# Approximate values from a learned model for known or invented materials (not first-principles results)

Ti3Ir3Al2 (space group R3m) / ML-r²SCAN / phonon-limited resistivity at 300 K: 68 μΩ cm
BeZn4P2S8 (space group C222) / ML-r²SCAN / shear modulus: 31 GPa